Predictions of a model fitted to DFT for real and hypothetical materials:

When amorphous Zn76Al24 oxide is calculated with ML-r2SCAN meta-GGA (remark: a learned potential made the glass), the zero-frequency dielectric constant is 11.0.
When 33.3Ta₂O₅·29.3ZrO₂·26.7TiO₂·10.7GeO₂ glass is calculated with ML-r2SCAN meta-GGA (remark: a learned potential made the glass), the zero-frequency dielectric constant is 19.7.